Estimated by a model fitted to DFT

crystal & symmetry & system & functional & remark & result \\
\hline
β-Ga2O3 & - & nearest-neighbor Sr_Ga–Ge_Ga pair & ML-estimated HSE & shallow levels aren't counted & trap level Et − Ev (+/0) 0.63 eV \\
baddeleyite-type HfO2 & - & nearest-neighbor P_O–N_O pair & ML-HSE & shallow levels aren't counted & trap level Et − Ev (0/2-) 3.22 eV \\
diamond cubic Si & Fd-3m & In on Si's site next to Pd on Si's site & estimated HSE & shallow levels aren't counted & trap level Et − Ev (+/0) 0.45 eV \\
cubic MgO & Fm-3m & complex of vanadium at an interstitial site and a Ti atom occupying a Mg lattice site & estimated HSE & shallow levels aren't counted & trap level Et − Ev (4+/3+) 2.18 eV \\
4H-SiC & - & nearest-neighbor Fe_i–B_Si pair & ML-HSE & shallow levels aren't counted & trap level Et − Ev (0/-) 3 eV \\
alpha-quartz SiO2 & - & nearest-neighbor v_Si–K_Si pair & ML-HSE & shallow levels aren't counted & trap level Et − Ev (+/0) 1.48 eV \\
HfZrO4 & Pc & Mg on Zr's site next to Si on Zr's site, an ordered alloy & ML-HSE & shallow levels aren't counted & trap level Et − Ev (2-/4-) 5.34 eV \\
sapphire (Al2O3) & - & nearest-neighbor Mn_i–In_Al pair & ML-predicted HSE & shallow levels aren't counted & trap level Et − Ev (0/-) 6.86 eV \\